crystal, space group, case, theory, remark, result
RbBeSbTe3, #11, -, ML-r²SCAN+rVV10, -, hole mass 0.62 m_e
LaMgZn4, #191, -, ML-DFT-r2SCAN, -, estimated band gap 0.00 eV
amorphous Al0.24C0.5H0.26 (2.080 g/cc), -, -, ML-r²SCAN+rVV10, a learned potential made the glass, Young's modulus 141 GPa
CaCoOSe, Cmc21, -, ML-DFT-r2SCAN, without LO-TO splitting, highest zone-center phonon frequency 568 cm-1
amorphous HoLuO3 on 4H-SiC, -, -, ML-r²SCAN with hybrid band edges, a learned potential made the glass; this method failed a lab check; 4f levels left out, electron barrier -0.10 eV
CaAs2O6, #12, "neutral V_Ca center, calcium chemical potential at its upper limit", ML-DFT-r2SCAN, -, formation energy 12.68 eV
In2V2O7, #8, "indium diffusion via vacancies, ion charge: 2, path: the easiest", ML-r²SCAN+U on a learned potential's paths, -, migration barrier 1.32 eV
Si with an a-Ge0.8Si0.2O1.2 overlayer, -, -, ML-r²SCAN with hybrid band edges, a learned potential made the glass; this method failed a lab check, electron barrier 1.28 eV
HgB4As4Se, #160, As_Se center, ML-r²SCAN+rVV10 with HSE06 band edges, further charges may be stable, transition level above valence band (0/-1) 0.40 eV
LaMoO4Br, C2/m, "(401) surface, from the bulk band edges", ML-DFT-HSE06, -, ionization energy 7.77 eV
Sc2AgO, P63/mmc, (0001) surface, ML-DFT-r2SCAN, -, surface energy 1.22 J/m2
NdYO3, #62, -, "ML-r²SCAN, quasi-harmonic to first order", -, mean linear thermal expansion at 300 K by r2SCAN 8.1 10⁻⁶/K
amorphous Ti0.27Ge0.21Se0.52, -, -, ML-r²SCAN+rVV10, a learned potential made the glass, density 4.56 g/cm³
Pd2CrO6, #2, -, ML-DFT-HSE06, -, electronic permittivity 7.51
K0.5Na0.5TaO3/KTa0.75Nb0.25O3 on K0.5Ag0.5Nb0.75Sb0.25O3(001), -, -, an ML model of a dielectric-dependent hybrid + SOC, this method failed a lab check, electron barrier from the first layer into the second -0.37 eV
K5Mo4SbO16, #2, -, ML-DFT-r2SCAN, -, mean electron effective mass 11.0 m_e
Lu5Si3/Ge(110), -, -, ML-DFT-r2SCAN, -, interface energy -0.24 J/m²
Li2PrSbS4, #74, -, ML-DFT-r2SCAN, -, hole mass 0.54 m_e
Ca4Ti2Cu9Pd2, #127, -, ML-DFT-r2SCAN, -, plasma frequency 2.82 eV
monolayer MoSi2N4 on IrTe2, -, -, ML-r²SCAN+rVV10, -, unrelaxed work of separation 0.29 J/m²
Y12Fe6Zn, Im-3, -, ML-DFT-r2SCAN, -, plasma frequency 1.60 eV
"GaAsP (P content 6.25%)/In0.0625Al0.0625Ga0.875As heterojunction, coherently strained to (001)-oriented AlAs", -, -, ML-HSE06 + SOC, this method failed a lab check, hole barrier from the first layer into the second 0.00 eV
CoCu, #194, "one copper and one cobalt atom with their lattice sites swapped, charge: 0", ML-DFT-r2SCAN, -, energy to exchange two nearby atoms 0.03 eV
amorphous Nb77Bi23 oxide, -, -, ML-r²SCAN+rVV10, a learned potential made the glass, formation energy -2.60 eV/atom